compound; space group; case; theory; remark; result
MgZnO2; Cmmm; (110)-oriented surface; ML-r²SCAN; -; ionization potential 5.90 eV
ScZrTc4; P-3m1; -; ML-r²SCAN; -; bulk modulus 218 GPa
amorphous SiO2/HfO2 stack with an oxide layer whose cations are 50% indium and 50% phosphorus; -; -; ML-r²SCAN; "a learned potential made the glass; this method failed a lab check; the HfO2 is largely crystalline"; threshold shift -0.257 V
LiTaSiO5; P2_1/c; -; ML-r²SCAN; -; formation energy -2.98 eV per atom
C11H12BrNO4S; P-1; -; ML-r2SCAN+rVV10; -; mean electron effective mass 7.1 electron masses
cubic Rb2S (111)/cubic GaAs (110); -; -; ML-r2SCAN+rVV10; this method failed a lab check; work of separation 0.21 J/m²
CrTl2; P6_222; -; ML-HSE; -; predicted band gap 0.00 eV
Ta4Fe2SiPt; P-3m1; (10-13) surface; ML-r²SCAN; -; surface energy 2.45 J/m²
BiNbO4; P4_1; -; ML-r²SCAN; -; hole mass 3.6 m_e
Si0.7Y0.3O1.35N0.34/InGaP2; -; -; ML-r2SCAN with hybrid band edges; "a learned potential made the glass; this method failed a lab check"; electron barrier 2.77 eV
BaSe2; C2/c; phosphorus replacing selenium, Δμ at the growth limit of lowest defect ΔHf; ML-r2SCAN+rVV10 with HSE06 band edges; further charges may be stable; formation energy with Fermi level in mid gap 2.30 eV
SrNb2O6; C2/m; -; ML-r²SCAN; -; electronic permittivity by r2SCAN 3.90
Ru2Se3; R-3c; -; ML-HSE; -; predicted band gap 0.00 eV
amorphous silicon aluminum oxide (Si0.97Al0.03O1.985); -; -; ML-r²SCAN; a learned potential made the glass; formation energy -2.92 eV/atom
Zn (0001) on top of wolframite-structured ZnWO4 (010); -; -; ML-r2SCAN+rVV10 with HSE06 band edges; -; electron barrier 0.51 eV
amorphous HfTiON (38.8 at.% Hf, 1.2 at.% Ti, 19.8 at.% O and 40.2 at.% N); -; -; ML-r2SCAN+rVV10; a learned potential made the glass; formation energy -2.37 eV/atom
amorphous Fe-P-Ta (24 at.% P and 5 at.% Ta, balance Fe); -; -; ML-r²SCAN; a learned potential made the glass; formation energy -0.16 eV/atom
Cs5VTeSe7; C2/m; -; ML-r²SCAN; -; formation energy -1.11 eV per atom
Al3Nb electrode on Al2O3; -; -; ML-r²SCAN; "a learned potential made the glass; this method failed a lab check"; effective work function 3.73 eV
Ba0.5Sr0.5TiO3/KTa0.75Sb0.25O3 on a (001) KTa0.75Sb0.25O3 substrate; -; -; an ML model of a dielectric-dependent hybrid+SOC; this method failed a lab check; hole barrier from the first layer into the second 0.63 eV
SrCaZn2Sn2; P-3m1; -; ML-r²SCAN; -; plasma frequency 1.55 eV
U3ScSb5; P6_3/mcm; (10-12)-oriented surface; ML-r²SCAN; -; work function 3.91 eV
Y2Fe3Mo2RuO16; P2_1/c; -; ML-HSE; -; static dielectric constant 24.3
ScSbO4; C2/c; -; ML-r2SCAN and HSE06; -; electronic permittivity 4.11